Estimates for ideal, clean interfaces

With ML-r2SCAN+rVV10, we obtain for the interface between Sn(100) and TaB(101) (remark: this method has passed no lab check, and failed one on pairs that react) a work of separation of 2.19 J/m².
With ML-r2SCAN+rVV10, we obtain for the tetragonal Ti5Te4(110)/orthorhombic Rb2PtS2(001) interface (remark: this method failed a lab check: work of separation) a work of separation of 0.36 J/m².
With ML-r2SCAN+rVV10, we obtain for P4/mmm MnIr(112) on R-3m CaCN2(01-12) (remark: this method failed a lab check: work of separation) a work of separation of 1.44 J/m².
Calculations on Im-3m Na(110) on P63/mmc K3Sb(0001) with ML-r2SCAN+rVV10 (remark: this method failed a lab check: work of separation) yield a work of separation of 0.26 J/m².
With ML-r2SCAN+rVV10, we obtain for the hexagonal Mg(10-10)/hexagonal Ti(10-11) interface a work of separation of 2.57 J/m².
With ML-r2SCAN+rVV10, we obtain for the trigonal Co2AlSi2(0001)/rhombohedral Sb(0001) interface a work of separation of 0.68 J/m².
Calculations on the TiSi2(010) (Fddd)/hexagonal GaN(10-10) interface with ML-r2SCAN+rVV10 (remark: this method failed a lab check: work of separation) yield a work of separation of 1.91 J/m².
Calculations on the cubic VN(100)/rhombohedral Bi(01-12) interface with ML-r2SCAN+rVV10 yield a work of separation of 0.8 J/m².
Calculations on the orthorhombic CaZrO3(001)/monoclinic TiS3(10-1) interface with ML-r2SCAN+rVV10 yield a work of separation of 0.76 J/m².
With ML-r2SCAN+rVV10, we obtain for Fm-3m La(111) on P63/mmc Re(0001) a work of separation of 3.38 J/m².
Calculations on the hexagonal LiO(0001)/trigonal Rb2PtC2(10-10) interface with ML-r2SCAN+rVV10 yield a work of separation of 1.25 J/m².
Calculations on I4/mmm MoSi2(101) on P63/mmc CrSb(10-10) with ML-r2SCAN+rVV10 yield a work of separation of 2.01 J/m².